V$_{5}$TaBiGdO$_{18}$ [P1, No. 1] by ML-r2SCAN -> average energy of the polar longitudinal-optic modes 59 meV
Bi$_{3}$Hg$_{4}$Cu$_{2}$Li$_{6}$Cs$_{3}$O$_{18}$ [P1, No. 1] by ML-HSE06 -> estimated band gap with SOC 2.1 eV
Hf$_{3}$NiNb$_{2}$ [R$\bar{3}$m, No. 166] by ML-r2SCAN -> lowest plasmon energy 18 eV
PdSb on top of ZnO(000$\bar{1}$) by ML-r2SCAN with HSE06 band edges (remark: this method failed a lab check) -> hole Schottky barrier 1.8 eV
CsAl8Ga2P2C12 [P-6m2] by ML-r2SCAN -> largest intraband plasma frequency 3.6 eV
Br$_{6}$Rh$_{2}$Ga [P$\bar{3}$1m, No. 162] by ML-r2SCAN -> bulk modulus B 18 GPa
Ca3Al2MoO9 [P-3m1] by ML-HSE06 -> estimated band gap with SOC 2.8 eV
PtTh$_{2}$Y$_{6}$Se$_{5}$S$_{10}$ [P2$_{1}$, No. 4] by ML-r2SCAN -> Poisson's ratio 0.30
BaGe$_{2}$TaN$_{5}$ [R3m, No. 160] by ML-r2SCAN -> mass density 7.1 g/cm³
orthorhombic Pb$_{2}$OClF(010) with a cubic InSb(110) overlayer by ML-r2SCAN+rVV10 -> shortest interfacial contact distance 2.7 angstrom
ordered Rb$_{0.6}$Cs$_{0.4}$BiS$_{2}$ [Pnnm, No. 58] by ML-r2SCAN+rVV10 -> estimated lowest direct bandgap including spin-orbit interaction 1.3 eV
FeCeMgO$_{4}$(110) slab [Imma, No. 74] by ML-r2SCAN+U -> estimated forbidden gap width at the crystal surface 0.7 eV
Ba2YAs3 [C2/m] by ML-r2SCAN -> luminous transmittance of a 10 nm thick film 58 %
SnMnS$_{4}$ [P$\bar{6}$m2, No. 187] by ML-r2SCAN+rVV10 -> C11 155 GPa
Lu$_{2}$K$_{2}$CsBr$_{9}$ [P321, No. 150] by ML-r2SCAN shifted to the HSE06 gap+SOC -> estimated onset–gap separation (E$_{onset}$ − E$_{gap}$) 0.13 eV
KZr2ClO6 [P21/c] by ML-r2SCAN shifted to the HSE06 gap -> direct absorption coefficient at 589 nm 0 per μm